Estimated by a model fitted to DFT

HgPo(110) [Fm-3m] on LaNi2(111) [Fd-3m]
functional: ML-predicted r2SCAN+rVV10
work of separation: 2.34 J/m²

Al(111)/LaScO3(100) interface
functional: ML-predicted r2SCAN+rVV10
remark: this method failed a lab check: a work of adhesion's change between two substrates
work of separation: 1.27 J/m²

Pm-3m PdCu3(100) on P42/nmc HfO2(001)
functional: ML-predicted r2SCAN+rVV10
remark: this method failed a lab check: work of separation
work of separation: 1.25 J/m²

Cu(111)/CaZrO3(001) interface
functional: ML-predicted r2SCAN+rVV10
remark: this method failed a lab check: a work of adhesion's change between two substrates
work of separation: 1.1 J/m²